# Output of a DFT surrogate for materials that may not exist

crystal & symmetry & method & energy at which direct absorption first reaches 10 per micrometre [eV] \\
\hline
Hf$_7$Ni$_4$GeO$_{24}$ & P1 & ML-r²SCAN+U shifted to the HSE06 gap & 2.49 \\